Estimated by a model fitted to DFT

## WC-type TaN, Sn–vacancy pair moving on the Ta sublattice
ML-estimated r²SCAN results
migration barrier: 3.58 eV

## ZnTe [F-43m], Hf migration by the interstitial mechanism, zinc-blende, charge 0
ML-predicted r²SCAN results
migration barrier: 1.43 eV

## bixbyite In2O3, P hopping between interstitial positions, 3+ charge state
ML-estimated HSE results
migration barrier: 1.69 eV

## SiO2 [P3221], H migration by the interstitial mechanism, α-quartz, charge +1
ML-r²SCAN results
migration barrier: 0.43 eV

## Al, Ni–vacancy pair moving on the Al sublattice
ML-r²SCAN results
migration barrier: 0.93 eV

## BN [P63/mmc], Ru migration by the interstitial mechanism, hexagonal, charge 0
estimated r²SCAN results
migration barrier: 0.36 eV

## C54 TiSi2, Pd–vacancy pair moving on the Si sublattice
surrogate r²SCAN results
migration barrier: 1.2 eV

## Y2O3 [Ia-3], Sr migration by the vacancy mechanism, bixbyite, on Y's site, paired with a vacancy of Y, charge -4
estimated HSE results
migration barrier: 2.58 eV

## bixbyite Sc2O3, Se–vacancy pair moving on the O sublattice, neutral charge state
ML-estimated r²SCAN results
migration barrier: 3.17 eV

## Si, Sb hopping between interstitial positions, 3+ charge state
estimated r²SCAN results
migration barrier: 1.5 eV

## Ge, Cu hopping between interstitial positions, neutral charge state
surrogate r²SCAN results
migration barrier: 0.13 eV

## bulk 2H-WS2, Pd hopping between interstitial positions, neutral charge state
ML-r²SCAN results
migration barrier: 0.85 eV